Predictions of a model fitted to DFT for real and hypothetical materials.

Within ML-r2SCAN+rVV10 with HSE06 band edges, P4/mbm V3B2(100) on top of C2/m arsenic telluride (201) (remark: this method failed a lab check) is found to have an n-type SBH of 0.2 eV.
Within ML-r2SCAN+rVV10 with HSE06 band edges, P2_1/m hafnium tritelluride (001) on top of Fm-3m lanthanum phosphide (100) (remark: this method failed a lab check) is found to have an n-type SBH of 0.1 eV.
P-42_1c Pd4Se(100) on top of R-3m yttrium oxyfluoride (0001) was studied in ML-r2SCAN+rVV10 with HSE06 band edges (remark: this method failed a lab check), where its n-type SBH equals 3.5 eV.
Within ML-r2SCAN+rVV10 with HSE06 band edges, Pm-3m tetrairon nitride (110) on top of P-3m1 magnesium chloride (0001) (remark: this method failed a lab check) is found to have an n-type SBH of 1.1 eV.
Within ML-r2SCAN+rVV10 with HSE06 band edges, C2/m titanium monoxide (001) on top of Cmc2_1 barium zinc fluoride (010) (remark: this method failed a lab check) is found to have an n-type SBH of 0.5 eV.
Within ML-r2SCAN+rVV10 with HSE06 band edges, P6_3/mmc Nb2AlC(0001) on top of P4/nmm barium hydride iodide (001) (remark: this method failed a lab check) is found to have an n-type SBH of 0.8 eV.
Pnma TiB(101) on Pnma SnSe(100) was studied in ML-r2SCAN+rVV10 with HSE06 band edges (remark: this method failed a lab check), where its n-type SBH equals 0.0 eV.
Fm-3m rhodium(100) on top of Pcca BiGaO3(010) was studied in ML-r2SCAN+rVV10 with HSE06 band edges (remark: this method failed a lab check), where its n-type SBH equals 1.1 eV.
Within ML-r2SCAN+rVV10 with HSE06 band edges, R-3m bismuth(0001) on top of Cmcm magnesium dititanate (110) (remark: this method failed a lab check) is found to have an n-type SBH of 0.9 eV.
Fddd titanium disilicide (001) on top of P6_3mc aluminum nitride (10-10) was studied in ML-r2SCAN+rVV10 with HSE06 band edges (remark: this method failed a lab check), where its n-type SBH equals 2.5 eV.
C2/m tantalum diantimonide (001) on top of R-3 manganese titanate (10-14) was studied in ML-r2SCAN+rVV10 with HSE06 band edges (remark: this method failed a lab check), where its n-type SBH equals 0.8 eV.
Pnma Ru2Si(100) on top of Pbcm thallium fluoride (100) was studied in ML-r2SCAN+rVV10 with HSE06 band edges (remark: this method failed a lab check), where its n-type SBH equals 0.8 eV.
Pm-3m LaCd(110) on top of R3c BiAlO3(11-20) was studied in ML-r2SCAN+rVV10 with HSE06 band edges (remark: this method failed a lab check), where its n-type SBH equals 0.5 eV.
Within ML-r2SCAN+rVV10 with HSE06 band edges, Pm-3m TiRu(110) on P21/m In6S7(001) (remark: this method failed a lab check) is found to have an n-type SBH of 0.0 eV.
Within ML-r2SCAN+rVV10 with HSE06 band edges, P63/mmc Tl(10-10) on P4/nmm LaOBr(001) (remark: this method failed a lab check) is found to have an n-type SBH of 1.0 eV.
Within ML-r2SCAN+rVV10 with HSE06 band edges, P6_3/mmc rhenium(0001) on top of Pnnm indium monosulfide (010) (remark: this method failed a lab check) is found to have an n-type SBH of 0.6 eV.